Predictions of a model fitted to DFT for possibly hypothetical materials (not simulated directly).

When substitutional F on the Se site in SrLaAsSe [No. 160] (defect formation energy minimized over growth conditions) is calculated with ML-r2SCAN+rVV10 with HSE06 band edges (remark: further charges may be stable), the energy of formation for net charge +1 with the electron chemical potential at the VBM is -0.49 eV.